These calculated values have been blurred a little, so none is exact.

The value we adopt for the approximate DFT-r2SCAN upper bound on the migration barrier (within the (0 0 1) plane) of Sn migration by the interstitial mechanism in InGaZnO4 (P2/m, ordered crystalline, charge +4) (remark: In r2SCAN a form with the displaced host atom further from the guest, or the host further rearranged, lies up to 0.9 eV below the lowest compact form) is 1.69 eV.
The approximate DFT-r2SCAN value of the free energy of segregation to grain boundaries for Ta in Ru at 850 K is about -0.33 eV.
Applied to Hf on Al's site next to Zn on Al's site in wurtzite AlN (P63mc), approximate DFT-HSE06 gives the binding energy (positive if they attract) (between neutral defects) as 5.03 eV.
For reference, the approximate DFT-HSE06 binding energy (positive if they attract) (between neutral defects) for the Mg–F complex (Mg(Si)–F(C)) in 4H-SiC is about 5.84 eV.
At the approximate DFT-HSE06 level, the migration barrier (in all three dimensions) for interstitial S diffusion in Ge (neutral) is about 1.50 eV.
Property: hole barrier from the lower sheet into the upper; system: a SnS/PtS2 van der Waals heterostructure (remark: this method failed a lab check: barrier for holes); approximate r2SCAN+rVV10 with HSE06 band edges value: about -1.71 eV.
Based on approximate DFT-r2SCAN, the lowest energy found relative to the nearest pair (charge -2, 3.08 Å apart) for the Ca–C complex (Ca(Al)–C(N)) in AlN is estimated at about -1.25 eV.
Result for S migration by the vacancy mechanism in Al2O3 (R-3c, corundum, on O's site, paired with a vacancy of O, charge 0) (remark: At the highest saddle the closed shell isn't the lowest electronic state), approximate DFT-r2SCAN level, migration barrier (within the (0 0 1) plane): about 5.05 eV.
For the hole barrier from the first layer into the second for an Al0.3125Ga0.6875As0.625Sb0.375/GaAsSb (Sb content 50%) heterostructure on GaP0.3125Sb0.6875(001), the approximate HSE06 with spin–orbit coupling value is about -0.08 eV.
For reference, the approximate r2SCAN+rVV10 with HSE06 band edges hole barrier from the lower sheet into the upper for a MoSSe/Mo0.75W0.25Te2 van der Waals heterostructure (remark: this method failed a lab check: barrier for holes) is about 0.1 eV.
